- LaGa3O6 [Pbcn, no. 60]: ML-r²SCAN G 63 GPa
- Ca3Bi2Sb [P63/mcm]: ML-r2SCAN+rVV10 bare plasma frequency ωpl 4.2 eV